Estimates, from a fitted model

Columns: ML-estimated bandgap [eV]; ML-estimated thermal conductivity κ [W/(m K)]; ML-estimated Young's modulus [GPa]; ML-estimated enthalpy of formation [eV atom⁻¹]
CaCuSi0.92H2Pb0.08O5: 3.20 2.8 103 -2.12
Gd2FeCO6: 2.79 2.6 128 -2.74
Na3Mo0.99As0.01O4F: 4.77 2.0 54 -2.32
BaTiGe3O9: 3.93 2.0 127 -2.46
NdInPO: 1.54 3.6 109 -1.98
Ru5BrO7: 0.57 7.7 181 -1.01
K2CuSe0.15S0.85O4Br2: 2.45 1.2 23.9 -1.56
SrClBiSe2: 0.83 0.8 47.7 -1.41
Na5AgGe2Te0.5S6.5: 2.66 0.62 32.2 -0.94
FeGe2O5: 2.72 5.1 180 -1.86
Ag2CuCl4: 1.95 0.49 20.0 -0.70
Li2HgI4: 2.81 0.62 14.9 -0.96
CsBa2Sn0.8Pb0.2S4Cl: 2.90 0.53 37.0 -1.79
MgBeTe3O8: 3.98 1.8 82 -1.75
MnTi2(PO5)2: 2.46 2.5 138 -2.82
AlSnAs0.3P0.7Te: 0.85 2.0 58 -0.42
AsPbBr3F10: 3.19 0.68 16.9 -1.53
HfSn2Se6: 0.99 3.0 47.8 -0.77
ZnSb2SO7: 4.13 1.4 54 -1.59
LiRbSnSe3: 1.96 0.8 24.9 -0.98
SiB4: 1.90 46 318 -0.05
CsNdSnS1.2Se2.8: 2.24 0.70 31.5 -1.40
Hf3CuSnTe8: 0.37 0.9 49.8 -0.71
Mn0.36Zn0.64SiN2: 3.92 9 252 -1.02